1. silver barium oxide Ag2BaO2 in C2/c: ML-DFT-HSE06 estimated bandgap 2.73 eV
2. Cd2TeSe4 in I-4: ML-HSE06+D3 estimated bandgap 1.44 eV
3. hafnium zirconium tin carbide Hf3ZrSn2C2 in P3m1: ML-DFT-HSE06 estimated bandgap 0.00 eV
4. YIn7S12 in Cm: ML-DD-RSH-CAM with spin-orbit coupling estimated bandgap 2.18 eV